Estimates, from a fitted model

ML-estimated energy gap [eV]:
Eu3Zn9As6P2, 1.07
Na3OBr0.83I0.17, 3.24
In8S10.45Te4.55, 1.83
Fe1.78Sc0.22O3, 2.10
Ba2AsBiS0.25Se4.75, 1.21
tetragonal CsAg5S3 (P4_2/mnm), 1.22
AgBiBa4Se6, 1.34
Ir6In25.6Ga6.4S21, 1.49